Approximate values: calculated results with some random noise added.

The approximate r2SCAN+rVV10 with HSE06 band edges functional places the hole barrier from the lower sheet into the upper for the 2D heterostructure PtSSe/SnSb2Te4 (remark: this method failed a lab check: barrier for holes) at 1.0 eV.
For the segregation energy (from the interior of Si) for tin occupying Ge or Si lattice sites at the interface of Si0.5Ge0.5 on (110)-oriented silicon (1.19×10¹⁴/cm²) (remark: the alloy is an ordered stand-in), the approximate r²SCAN value is about -0.02 eV.
At the approximate r²SCAN level, the binding energy (positive if they attract) (Be_Al(-1) + v_N(0) → Be_Al–v_N(-1)) for Be on Al's site next to a vacancy of N in wurtzite AlN (P63mc) is 0.91 eV.
For a system consisting of the Sr–F complex (Sr_{La}–F_{O}) in hexagonal lanthanum sesquioxide (No. 164), the approximate HSE06 binding energy (positive if they attract) (Fermi level at the conduction band's bottom) is about 0.1 eV.
Applied to hafnium in aluminum at 650 K, approximate r²SCAN gives the free energy of segregation to grain boundaries as -0.3 eV.
Result for Fe (110) bonded to Si3N4 (0001) (β-silicon nitride structure), approximate r2SCAN+rVV10 with HSE06 band edges level, electron barrier: about 3.7 eV.
Evaluating the free energy of segregation to grain boundaries for strontium in iridium at 750 K with approximate r²SCAN gives -2.3 eV.
Q: What is the approximate r²SCAN unrelaxed work of separation for a crystalline TaV electrode on a-HfO2, interfacial oxygen 4.5 nm⁻² (remark: a learned potential made the glass)? A: 3.46 J/m².
